Machine-learning estimates, not calculations

With ML-estimated r2SCAN+rVV10, we obtain for fcc Cu(100) deposited on tetragonal CuGaS2(110) (remark: this method failed a lab check: work of separation) a work per unit area to separate the interface into two free surfaces of 1.46 J m-2.
Calculations on trigonal HfTe2(0001) deposited on tetragonal CuGaSe2(110) with ML-estimated r2SCAN+rVV10 (remark: this method failed a lab check: work of separation) yield a work per unit area to separate the interface into two free surfaces of 0.22 J m-2.
With ML-estimated r2SCAN+rVV10, we obtain for I-4 ZnGa2Se4(001) on I-42m Cu2ZnGeSe4(001) a work per unit area to separate the interface into two free surfaces of 0.93 J m-2.
With ML-estimated r2SCAN+rVV10, we obtain for D03 Fe3Si(110) deposited on L21 Co2FeAl(110) a work per unit area to separate the interface into two free surfaces of 5.12 J m-2.
With ML-estimated r2SCAN+rVV10, we obtain for C15 ScNi2(111) deposited on tetragonal Ba2Nb5O9(001) a work per unit area to separate the interface into two free surfaces of 2.85 J m-2.
With ML-estimated r2SCAN+rVV10, we obtain for tetragonal FePt(101) deposited on B2 YAg(100) a work per unit area to separate the interface into two free surfaces of 3.72 J m-2.
With ML-estimated r2SCAN+rVV10, we obtain for cubic CoGa(110) deposited on tetragonal Pd4Se(100) a work per unit area to separate the interface into two free surfaces of 3.38 J m-2.
With ML-estimated r2SCAN+rVV10, we obtain for cubic SrF2(110) deposited on cubic antiperovskite Ca3PN(110) a work per unit area to separate the interface into two free surfaces of 0.72 J m-2.
With ML-estimated r2SCAN+rVV10, we obtain for Pm-3m NiAl(110) on Pnma PbBr2(001) (remark: this method failed a lab check: work of separation) a work per unit area to separate the interface into two free surfaces of 0.46 J m-2.
With ML-estimated r2SCAN+rVV10, we obtain for P21/c NdS2(100) on P63mc ZnO(10-10) a work per unit area to separate the interface into two free surfaces of 1.02 J m-2.
Calculations on rhombohedral BaGeF6(01-12) deposited on tetragonal Sr4As2O(001) with ML-estimated r2SCAN+rVV10 yield a work per unit area to separate the interface into two free surfaces of 0.73 J m-2.
With ML-estimated r2SCAN+rVV10, we obtain for Pmn21 WTe2(001) on R-3m Sr2NBr(10-14) (remark: this method failed a lab check: work of separation) a work per unit area to separate the interface into two free surfaces of 0.49 J m-2.
Calculations on Na(110) in contact with fluorite-structured CoSi2(110) with ML-estimated r2SCAN+rVV10 (remark: this method has passed no lab check, and failed one on pairs that react) yield a reversible work per unit area to separate the interface into two free surfaces of 1.5 J m-2.
With ML-estimated r2SCAN+rVV10, we obtain for hexagonal BaAg5(0001) deposited on tetragonal PbClF(001) (remark: this method failed a lab check: work of separation) a work per unit area to separate the interface into two free surfaces of 0.57 J m-2.
With ML-estimated r2SCAN+rVV10, we obtain for L10 NbIr(100) deposited on orthorhombic CaTiO3(001) (remark: this method failed a lab check: work of separation) a work per unit area to separate the interface into two free surfaces of 2.68 J m-2.
With ML-estimated r2SCAN+rVV10, we obtain for I4/mcm CoSn2(101) on C2/m Sr2Ru3O10(100) a work per unit area to separate the interface into two free surfaces of 1.29 J m-2.
With ML-estimated r2SCAN+rVV10, we obtain for cubic Si(110) deposited on rock-salt LiH(100) a work per unit area to separate the interface into two free surfaces of 0.43 J m-2.
With ML-estimated r2SCAN+rVV10, we obtain for P63/mmc Ru(0001) on P63/mmc InSe(0001) (remark: this method failed a lab check: work of separation) a work per unit area to separate the interface into two free surfaces of 1.21 J m-2.
Calculations on P42/mnm IrO2(110) on F-43m BP(110) with ML-estimated r2SCAN+rVV10 (remark: this method failed a lab check: work of separation) yield a work per unit area to separate the interface into two free surfaces of 2.23 J m-2.
With ML-estimated r2SCAN+rVV10, we obtain for cubic YH2(111) deposited on tetragonal YSi2(103) a work per unit area to separate the interface into two free surfaces of 1.46 J m-2.
With ML-estimated r2SCAN+rVV10, we obtain for hexagonal Sc5Ge3(10-10) deposited on hexagonal LaBr3(10-10) (remark: this method failed a lab check: work of separation) a work per unit area to separate the interface into two free surfaces of 0.9 J m-2.
Calculations on C2/m Nb6C5(11-1) on P63mc ZnO(10-10) with ML-estimated r2SCAN+rVV10 (remark: this method failed a lab check: work of separation) yield a work per unit area to separate the interface into two free surfaces of 2.9 J m-2.
With ML-estimated r2SCAN+rVV10, we obtain for C2/c Cu6Sn5(110) on P63/mmc Mg(10-11) a work per unit area to separate the interface into two free surfaces of 1.77 J m-2.
Calculations on tetragonal Ta2Ni(110) deposited on rhombohedral B13C2(01-12) with ML-estimated r2SCAN+rVV10 yield a work per unit area to separate the interface into two free surfaces of 5.61 J m-2.